* TaTcAs4 (P2_1/m): ML-DFT-r2SCAN modulus of rigidity (G) 84 GPa
* Y2B2O (R-3m): ML-DFT-r2SCAN modulus of rigidity (G) 126 GPa
* Na2Pd3Tl (R-3m): ML-DFT-r2SCAN modulus of rigidity (G) 30.5 GPa
* Sc3Ru (Pnma): ML-DFT-r2SCAN modulus of rigidity (G) 32.3 GPa
* SrLa3P4 (P2/c): ML-r2SCAN+rVV10 modulus of rigidity (G) 31.0 GPa
* LiAgGeI4 (I-4): ML-r2SCAN+rVV10 modulus of rigidity (G) 5.5 GPa
* La2Rh3Pt (R-3m): ML-DFT-r2SCAN modulus of rigidity (G) 48.0 GPa
* Cu6TiO8 (P-1): ML-DFT-r2SCAN modulus of rigidity (G) 44.0 GPa
* La3TaO7 (Cmcm): ML-DFT-r2SCAN modulus of rigidity (G) 73 GPa
* Ga8Sb7P (C2): ML-r2SCAN+rVV10 modulus of rigidity (G) 36.2 GPa
* K3LiAs3PF24 (C2/m): ML-DFT-r2SCAN modulus of rigidity (G) 6.8 GPa
* Te5Zn2B2As (P4/mbm): ML-DFT-r2SCAN modulus of rigidity (G) 20.2 GPa